Neural-network predictions for materials that may not exist (not simulated directly)

## monoclinic Ca6IrAu2 in P21/c, #14
ML-DFT-r2SCAN results
interband ε_2 at 1.25 eV: 25.1